1. hexagonal perovskite Ba₅Ta₄O₁₅, lanthanum replacing barium (La_{Ba}), growth conditions giving the lowest defect formation energy: ML-r2SCAN with HSE06 band edges (remark: further charges may be stable) formation energy (EF = Eg/2) -1.6 eV